ML-r2SCAN+rVV10 with HSE06 band edges predicts that rhombohedral perovskite-structured LaAlO$_3$ (10$\bar{1}$4) covered by Os (0001) has an E$_c$ − E$_F$ at the interface of 1.89 eV. ML-r2SCAN+rVV10 with HSE06 band edges predicts that Mo(110) on C(110) (diamond structure) has an E$_c$ − E$_F$ at the interface of 4.14 eV. ML-r2SCAN+rVV10 with HSE06 band edges predicts that TiO$_2$ (001) (brookite type) covered by Cu (111) has an E$_c$ − E$_F$ at the interface of 0.55 eV. ML-r2SCAN+rVV10 with HSE06 band edges predicts that zircon-structured YVO$_4$ (100) covered by W (110) has an E$_c$ − E$_F$ at the interface of 0.39 eV.